Predictions of a model fitted to DFT for materials that may not exist (not calculations)

| Crystal | Space group | Functional | Remark | Result |
|---|---|---|---|---|
| FeNaPt2 | Imm2, no. 44 | ML-DFT (r2SCAN) | - | ratio of absorption cross-section to particle volume for a small sphere suspended in water at wavelengths of 400 to 700 nm 14.6 μm²/μm³ |
| CaCu2Tb2 | R-3, no. 148 | ML-DFT (r2SCAN) | 4f moments left out | net magnetization 0.002 μ_B/atom |